Compound & Space group & Case & Method & Remark & (+/0) defect level above the top of the valence band [eV] \\
\hline
Mg2BeTe3 & Cc & Be on the Te site & ML-HSE06 & further charges may be stable & 1.48 \\
Lu2Si4S11 & C2/c & S monovacancy & ML-HSE06 & further charges may be stable & 1.27 \\
ScPSe3S & P-1 & Zr-on-Sc substitution & ML-HSE06 & further charges may be stable & 1.56 \\
SrSb2F12 & P-1 & O-on-F substitution & ML-HSE06 & further charges may be stable & 1.62 \\
Tl2BiS3 & Pba2 & interstitial S & ML-r2SCAN with HSE06 band edges & further charges may be stable & 0.44 \\
Ca6Sb2PN & P63/mmc & N monovacancy & ML-r2SCAN+rVV10 with HSE06 band edges & further charges may be stable & 1.49 \\
MgZnNi6O8 & Pm-3m & O vacancy & ML-HSE06 & further charges may be stable & 1.77 \\
RbLiMoO4 & Cc & F-on-O substitution & ML-r2SCAN with HSE06 band edges & further charges may be stable & 3.88 \\
CsNaS & P4/nmm & interstitial Na & ML-HSE06 & further charges may be stable & 3.46 \\
ordered GaSb0.75As0.25 & P-43m & Si-on-Ga substitution & ML-r2SCAN+rVV10 with HSE06 band edges & further charges may be stable & 0.50 \\
ordered AgIn0.5Ga0.5O2 & P-3m1 & Au-on-O substitution & ML-r2SCAN with HSE06 band edges & further charges may be stable & 1.03 \\
K4SnO4 & P-1 & Cl-on-O substitution & ML-r2SCAN with HSE06 band edges & further charges may be stable & 3.11 \\
Rb2SnP2 & Ibam & O-on-P substitution & ML-r2SCAN with HSE06 band edges & further charges may be stable & 1.03 \\
Cu2MgGeO4 & C2/m & Ge self-interstitial & ML-HSE06 & further charges may be stable & 1.60 \\
In2Ge2O7 & Fd-3m & Cl on O's site & ML-HSE06 & further charges may be stable & 3.15 \\
CsTh2Sb3 & P-3m1 & Ce-on-Th substitution & ML-r2SCAN with HSE06 band edges & further charges may be stable & 0.01 \\
Ca3GeO5 & P4/ncc & Ge monovacancy & ML-r2SCAN with HSE06 band edges & further charges may be stable & 1.05 \\
Mg3ZnO4 & P4/mmm & Ni on Mg's site & ML-r2SCAN with HSE06 band edges & further charges may be stable & 1.05 \\
SrGeO4H2 & I-42d & Ni on H's site & ML-r2SCAN with HSE06 band edges & further charges may be stable & 2.60 \\
Ga7RhTi8O28 & P1 & Si on Ga's site & ML-HSE06 & further charges may be stable & 2.85 \\
AuVO4 & C2/c & F-on-O substitution & ML-r2SCAN with HSE06 band edges & further charges may be stable & 1.62 \\
Mg2P2Se6 & R-3 & Br-on-Se substitution & ML-HSE06 & further charges may be stable & 1.37 \\
AuAsS2 & Cc & As on the S site & ML-DD-RSH-CAM & further charges may be stable & 0.37 \\
Al2Ge4O11 & P1 & O monovacancy & ML-HSE06 & further charges may be stable & 1.90 \\